GaSn2Sb3 in #12 / ML-r2SCAN+rVV10 / rms Fermi velocity ⟨v_F²⟩^(1/2) 7.02 ×10⁵ m/s
Sr2AgUS5 in Cmc21 / ML-r2SCAN+rVV10 and r2SCAN / Fröhlich coupling constant α for holes 2.61